Estimated by a model fitted to DFT

Formula & Space group & Case & Functional & Result \\
\hline
Si (elemental silicon) & Fd$\bar{3}$m & vacancy-mediated Se diffusion on the Si sublattice, diamond-cubic, q=+2 & surrogate DFT (r2SCAN) & migration barrier 1.98 eV \\
monoclinic hafnium dioxide & - & $\mathrm{As_{O}}$–$\mathrm{V_{O}}$ complex & ML-predicted hybrid DFT (HSE06) & binding energy (positive if they attract) (Fermi level at mid-gap) 1.92 eV \\